Approximate values: calculated results with some random noise added.

Evaluating the dopant energy at the interface relative to that in bulk Si0.5Ge0.5 for Be in place of Ge or Si at the interface of Si0.5Ge0.5 on Ge(001) (1.55×10¹⁴ per cm²) (remark: the alloy is an ordered stand-in) with approximate r2SCAN meta-GGA gives -0.5 eV.
The approximate r2SCAN (VASP, relaxed, k points: 4) functional places the electron injection barrier shift for B substituting for Ge in plane 1 at the interface of amorphous Ti0.50(Si,Ge)0.50 on Si0.5Ge0.5 (site 2, with 2 Ti, 2 Ge and 2 Si neighbors, sample 4) at about 0.0 eV.
With approximate r2SCAN meta-GGA, the band offset shift (Si0.5Ge0.5 − Si) for Si0.5Ge0.5 on (110) Si with C substitution for either Ge or Si at the interface (0.6×10¹⁴ per cm²) (remark: the alloy is an ordered stand-in) is about 0.00 eV.
For reference, the approximate r2SCAN+rVV10 with HSE06 band edges conduction-band offset (GaP minus AlNbO4) for a cubic GaP(110)/monoclinic AlNbO4(20-1) heterostructure is -1.14 eV.
For a complex of In on the Zn site and a missing Zn atom in wurtzite ZnO, approximate r2SCAN meta-GGA gives the (1+/0) CTL above the VBM as about -0.16 eV.
According to approximate r2SCAN meta-GGA, the maximum E_saddle among steps that move the dopant for vacancy-assisted diffusion of substitutional F on O sites in cubic Y2O3 (#206, bixbyite, singly positive) equals about 1.97 eV.
Q: What is the approximate r2SCAN with HSE06 band edges φBp for a MnSi/ZnO(0001) Schottky junction (remark: this method failed its lab check)? A: about 2.9 eV.
